Rough figures, taken from calculations and perturbed at random

approximate HSE06 predicts that the first-neighbour pair formed by Zr occupying one Hf site and substitutional Sc on the Hf site in HfO2 (Pca21) has a E_C − ε(0/-1) of 5.67 eV.
approximate HSE06 gives the Ga_Zn-N_O pair in InGaZnO4 (P2/m) (an ordered alloy) (remark: Ga_Zn–N_O(+4) may not be converged) a transition level below conduction band (+4/+1) of 2.81 eV.
approximate HSE06 gives the Cl_C-Sc_Si pair in 4H-SiC (P63mc) an energy of the -1/-2 transition below the conduction band bottom of 0.22 eV.